Sr2Ca6Ru (space group Fm-3m) / ML-r²SCAN / volume 42.0 Å³/atom
NaPN2 (space group I-42d) / ML-r²SCAN / volume 10.6 Å³/atom
Ba7MgCu16O16 (space group I41/amd) / ML-r2SCANh / volume 15.9 Å³/atom
AgCrTiS4 (space group I212121) / ML-r²SCAN / volume 19.3 Å³/atom
Zr3Rh2PdBiIn2 (space group Amm2) / ML-r²SCAN / volume 19.8 Å³/atom
YSiRu (space group F-43m) / ML-SCAN / volume 19.6 Å³/atom
Y2TiO5 (space group Pnma) / ML-GGA-PBEsol / volume 13.1 Å³/atom
SO3 (space group R-3c) / ML-r2SCAN+rVV10 / volume 9.91 Å³/atom
As8H8Cl2F2 (space group P21/c) / ML-r2SCAN+rVV10 / volume 17.6 Å³/atom
SrAgZnO3 (space group Amm2) / ML-r²SCAN / volume 14.3 Å³/atom
Ti4Zn3CdO12 (space group P-1) / ML-r2SCAN+U+rVV10 / volume 10.5 Å³/atom
Ca3Rh4Sn (space group Amm2) / ML-r²SCAN / volume 20.4 Å³/atom
Y9Sc6Al3Ga2N5 (space group Immm) / ML-SCAN / volume 19.7 Å³/atom
K2TlCu2Cl7 (space group I4/mmm) / ML-r2SCAN+D4 / volume 24.5 Å³/atom
Sr5Co3Al13 (space group P63/m) / ML-r2SCAN+U / volume 21.3 Å³/atom
Al5Ga4Te12 (space group C2) / ML-r²SCAN / volume 32.6 Å³/atom
YTiNb5PO7 (space group Pmmn) / ML-r²SCAN / volume 13.1 Å³/atom
Si3Bi3O9N (space group R32) / ML-r²SCAN / volume 14.3 Å³/atom
TaPt5P4 (space group P4/mmm) / ML-r²SCAN / volume 16.0 Å³/atom
YSc3Mn2Cu2O10 (space group P21/c) / ML-r2SCAN+U / volume 11.7 Å³/atom
CaBa(VO4)F (space group C2/c) / ML-r²SCAN / volume 15.8 Å³/atom
C2H14Sn2N2O10As2 (space group P1) / ML-r2SCAN+U+rVV10 / volume 9.66 Å³/atom
Na3LaY2Se6 (space group C2/m) / ML-r2SCAN+rVV10 / volume 26.3 Å³/atom
Li3Fe2Al3O8 (space group R-3m) / ML-r2SCAN+U / volume 8.66 Å³/atom